Rough figures, taken from calculations and perturbed at random.

For I4/mmm Gd2BiO2(001) on P21/m ZrSe3(001) (remark: this method failed a lab check: a barrier's change between two metals on one substrate; 4f levels left out), the n-type Schottky barrier height expected from approximate r2SCAN+rVV10 with HSE06 band edges is 0.1 eV.
Checked the approximate r2SCAN ε(0/1-) − E_v for Mg at the Hf position paired with La at the Hf position (Mg_Hf–La_Hf) in ferroelectric orthorhombic HfO₂ and got about 0.17 eV.
Turning to substitutional Sn on Ge or Si sites at the Ge/Si(110) interface (0.8×10¹⁴/cm²), the approximate r2SCAN dopant segregation energy (interface minus Ge bulk) amounts to about -0.08 eV.
System: an oxygen–hafnium divacancy (V_O–V_Hf) in o-HfO₂ (Pca2₁) (remark: the host may rearrange around v_Hf–v_O(+1); the host may rearrange around v_Hf–v_O(0)); functional: approximate HSE06; E_c − ε(1+/0): about 4.84 eV.
